Crystal  Symmetry  Method  Result
Mn₂PuO₆  Pnnm, #58  ML-r²SCAN+U shifted to the HSE06 gap  Δn(589 nm) 0.72
MgInGaF₆  P312, #149  ML-r²SCAN  electron DOS mass m_de 1.01 m₀
ScPd₂V₃(PS₄)₆  P1, #1  ML-r²SCAN+U shifted to the HSE06 gap  Δn(589 nm) 0.44
Ni₃Pt₉Si  P6₃/mmc, #194  ML-r²SCAN  imaginary part of the interband dielectric function at 2 eV 21.9
RbH  Fm-3m, #225  ML-r²SCAN+rVV10  phonon free energy at 200 K 30.6 meV/atom
K₂CuBr₄  P4/mmm, #123  ML-r²SCAN+rVV10  predicted minimum vertical gap between the valence and conduction bands 0.79 eV
PrAu₂Ge₂  I4/mmm, #139  ML-r²SCAN  mean sound velocity v_m 2.04 km/s
Pt₂MgGe  P4/mmm, #123  ML-r²SCAN  CIELAB lightness 78.3
MgCoTi₂Se₆  C2/c, #15  ML-r²SCAN+U  T_MFA 37 K
YHf8Ga3  P4/mmm  ML-r²SCAN  visible light transmittance of a 10 nm film 22.1 %
film of I4/mmm Ca₄Sb₂O (001) on Pnma GeSe (001)  -  ML-r²SCAN+rVV10  interface dipole barrier -0.59 eV
Tl2AgVS4  Fddd  ML-r²SCAN  r2SCAN gap without SOC 1.52 eV
YIrMnSi₂  I-4m2, #119  ML-r²SCAN  imaginary part of the interband dielectric function at 2 eV 18.1
Ga₂NP  R3m, #160  ML-r²SCAN  phonon free energy at 298 K 31 meV/atom
Si₂Tc₁₅Ge₆B₅W₈  P3m1, #156  ML-r²SCAN  C13 186 GPa
CrI₁₄Al  Fddd, #70  ML-r²SCAN  ΔE_f with SOC -0.28 eV atom⁻¹
Ag₃PbCs₂F₆  R3, #146  ML-r²SCAN  atomization energy per atom 3.35 eV atom⁻¹
Gd₂Ni₂O₅  P4/mmm, #123  ML-r²SCAN  r2SCAN gap without SOC 0.41 eV
Ba₂Ca₃Si₄  P2₁/c, #14  ML-r²SCAN  Fermi-surface rms average of v_F 1.45 ×10⁵ m/s
LiTlMgSe₃  Cm, #8  ML-r²SCAN+rVV10 shifted to the HSE06 gap  Δn(589 nm) 0.112
RbAs₄O₆At  P6/mmm, #191  ML-r²SCAN+rVV10 shifted to the HSE06 gap  real part of the refractive index at 589 nm with the electric field perpendicular to c 2.26
Sc₂AgIn  P4/mmm, #123  ML-r²SCAN  R(633 nm) 49.9 %
AgNi₂PbO₆  P1, #1  ML-r²SCAN+U  log-log slope of magnetic moment versus volume 0.76
Zn₆CoNi₂Pd₃Rh₉  P6₃/m, #176  ML-r²SCAN  spin polarization at E_F -34 %